Nb3WInB4 in Immm
functional: ML-r2SCAN+rVV10
bulk modulus K: 220 GPa

SrTiO3/BaTi0.25Ge0.75O3 on SrHf0.75Ti0.25O3(001)
functional: an ML model of a dielectric-dependent hybrid+SOC
remark: this method failed a lab check
valence band lineup (SrTiO3 measured from BaTi0.25Ge0.75O3): 0.15 eV

tetragonal Co6SiSb in No. 123
functional: ML-r²SCAN
room-temperature resistivity: 19.0 μΩ-cm

cubic Mn3Ge (1 1 0) surface in No. 223
functional: ML-RPBE
RPBE ΔE_ads(*N): -1.07 eV

rhombohedral Sb2TeS2 in No. 160
functional: ML-r2SCAN+rVV10
m_e*: 0.266 m0

film of fcc Pt(100) on orthorhombic AlInN2(010) [wurtzite (10-10)]
functional: ML-r2SCAN+rVV10 with HSE06 band edges
remark: this method failed a lab check
electron barrier height: 1.07 eV

Ta5Si3 on BeTe(001)
functional: ML-r2SCAN with HSE06 band edges
remark: this method failed a lab check
electron barrier height: 1.93 eV

non-crystalline TiSiOx (Ti:Si = 74:26)
functional: ML-r²SCAN
remark: a learned potential made the glass
per-atom formation energy: -2.88 eV per atom

non-crystalline TiHfZrOx (Ti:Hf:Zr = 41:34:25)
functional: ML-r2SCAN with HSE06's shift
remark: a learned potential made the glass; this method failed a lab check
predicted Tauc band gap: 4.27 eV

β-Al1.5Ga0.5O3/β-Al0.75In0.5Ga0.75O3 on β-Al0.75Ga1.25O3(−201)
functional: an ML model of a dielectric-dependent hybrid+SOC
remark: this method failed a lab check
conduction band lineup (β-Al0.75In0.5Ga0.75O3 measured from β-Al1.5Ga0.5O3): -1.16 eV

trigonal CaZn2P2(0001) with an orthorhombic Pd2B(010) overlayer
functional: ML-r2SCAN+rVV10
remark: this method failed a lab check
W_sep: 1.59 J/m²

orthorhombic SrGa2Te4 in No. 66
functional: ML-HSE
predicted band-gap energy: 1.07 eV

Sc2InAuN2 in Cmce
functional: ML-r2SCAN+rVV10
predicted band-gap energy: 0.00 eV

hexagonal SiSb2O7 (11-20) surface in No. 176
functional: ML-r²SCAN
γ_surf: 1.02 J/m²

ZnCdSe (Zn content 18.75%)/In0.6875Ga0.3125As0.4375Sb0.5625 on InAs(001)
functional: ML-HSE06+SOC
remark: this method failed a lab check
valence band lineup (Zn0.1875Cd0.8125Se measured from In0.6875Ga0.3125As0.4375Sb0.5625): -1.27 eV

tetragonal V2GeSiAs2 in No. 115
functional: ML-r²SCAN
G: 117 GPa